Note: every value here is a machine-learned estimate of the named method's result; none was calculated or measured. Some random noise has been added.

Our ML-estimated HSE06 estimate of the neutral complex binding energy for the nearest-neighbour configuration of Co at a site normally held by Mo and Hf at an interstitial site in bulk 2H-MoS2 is about 3.95 eV.
We report the ML-estimated HSE06 association energy (energy released on pairing, with all species neutral) for substitutional Y on the Be site directly beside Ni at a site normally held by Be in BeO as 1.52 eV.
Q: What is the ML-estimated HSE06 binding energy (neutral pair relative to its separate neutral parts, positive if bound) for the W vacancy directly beside the Zn-on-W substitution in bulk 2H-WS2? A: 0.40 eV.
For a single Pd interstitial with the F_As substitutional defect as its nearest neighbour in InGaAs2, the binding energy (neutral pair relative to its separate neutral parts, positive if bound) expected from ML-estimated HSE06 is 1.81 eV.
In the case of In substituting for Sn next to Ag occupying one Sn site in litharge-type SnO, the binding energy (cost of moving the two defects far apart, all species neutral) from ML-estimated HSE06 is 0.30 eV.
